Neither calculated nor measured, every value below is a machine-learned model's estimate of what the named method would find. Some random noise has been added.

[ML-estimated r²SCAN] The interface segregation energy (referenced to the dopant inside the semiconductor, negative if the best interface site attracts it) for the Rh2Ge (Co2Si type)/Ge(111) heterointerface hosting the Au_i defect (remark: an idealized interface) is about -2.60 eV.
For a substitutional Sn atom at the interface that Si(100) forms with Pb (remark: an idealized interface), we find the ML-estimated r²SCAN interfacial dopant segregation energy to be -0.7 eV.
Evaluating the interfacial dopant segregation energy for the Te_Ge substitutional defect at the Ge(111) face beneath a layer of NiGe (remark: an idealized interface) with ML-estimated r²SCAN gives -2.64 eV.
Here the bulk-to-interface transfer energy (dopant energy at the best interface site minus that in the semiconductor) for a single As atom replacing Si at the interface between Sc and SiGe(110) (remark: an idealized interface) is given by ML-estimated r²SCAN as -1.4 eV.
Checked the ML-estimated r²SCAN segregation energy (dopant energy at the best interface site minus that inside the semiconductor) for one As atom in place of a host Si atom placed at the Sc3Si5 (AlB2 type with ordered vacancies)-on-SiGe(110) interface (remark: an idealized interface) and got about -2.0 eV.
For reference, the ML-estimated r²SCAN bulk-to-interface transfer energy (dopant energy at the best interface site minus that in the semiconductor) for one Cl atom in an interstitial position placed at the Pd5B2-on-Si(111) interface (remark: an idealized interface) is about -3.3 eV.
ML-estimated r²SCAN interfacial segregation energy (energy at the preferred interface site, taking the semiconductor interior as zero) for Zn on the Si sublattice at the junction of Ca (fcc) and Si(111) (remark: an idealized interface): -0.8 eV.
What does ML-estimated r²SCAN give for the segregation energy (dopant energy at the best interface site minus that inside the semiconductor) of an interstitial Au atom at the ScAg/Si(110) interface (remark: an idealized interface)? -2.81 eV.
For the segregation energy per dopant atom of an interstitial C atom sitting between the Zr2Si film and the SiGe(100) surface (remark: an idealized interface), ML-estimated r²SCAN yields -3.2 eV.
If you need the segregation energy per atom (most stable interface position minus a position inside the semiconductor) for interstitial Mo at an interface site in the TiNi3/Si(111) stack (remark: an idealized interface), ML-estimated r²SCAN gives -3.1 eV.
